Estimates for ideal, clean interfaces

[ML-predicted r²SCAN+rVV10] tetragonal Mo3B2(100)/half-Heusler LiAlSi(110) junction (remark: this method failed a lab check: work of separation): W_sep = 2.79 J m⁻²
[ML-predicted r²SCAN+rVV10] P63/mmc Mg(0001) on Fm-3m Cs2TeBr6(111) (remark: this method failed a lab check: work of separation): W_sep = 0.59 J m⁻²